{"formula": "KPb2CeBr8", "sg": "P21/c", "xc": "ML-r2SCAN+U+rVV10", "hole effective mass [mₑ]": 25}